Estimates, from a fitted model

Columns: ML-estimated melting point T_m [K]; ML-estimated bulk modulus [GPa]; ML-estimated volume per atom [Å³]
Ce26Ru8Te9 [P4/mbm]: 1335, 51, 28.7
Cl18EuIRb6Se4: 718, 14.4, 30.7
GaNaSe2: 1042, 30.9, 24.2
CsHoO4Si [P2_12_12_1]: 1818, 71, 15.92
Cl2CuNaS6 [R-3]: 489, 17.4, 23.3
F4MgNa2: 1184, 58, 12.02
Br3OP0.15As0.85: 341, 9.9, 28.6
Cd2Yb: 1012, 48.3, 25.6
Ge11Sr: 844, 62, 21.3
antiperovskite ILi3O: 1132, 42.9, 15.36
AuO2: 899, 77, 12.76
MnGa2Br8: 500, 12.5, 32.0
Br6K3Pr [Fm-3m]: 944, 13.7, 37.1
La0.99Nd0.01: 1190, 27.4, 37.5
Be2Cl26Cs4La3Rb9: 932, 16.7, 33.9
EuO4Sc2: 2256, 157, 12.62
Ge5Pd13: 1319, 170, 14.62
InCl3: 681, 13.4, 26.5
CsO3: 573, 15.9, 21.4
RhB: 2014, 264, 9.87
CsFe2I5: 778, 12.2, 38.2
Ge3Pd: 820, 108, 17.63
I2O7: 465, 28.2, 14.39
Ga2Pt5: 1503, 229, 14.80
La2Si17: 1281, 92, 18.63
Ti3P: 1982, 145, 15.32
NbPb3: 931, 64, 25.2
OSe [P6_3/mmc]: 494, 17.5, 18.59
MgRu2: 1718, 181, 15.29
OTl: 970, 59, 17.60
As2Na3S8Sm [C2/c]: 894, 25.2, 24.5
NdY2: 1403, 38.0, 33.1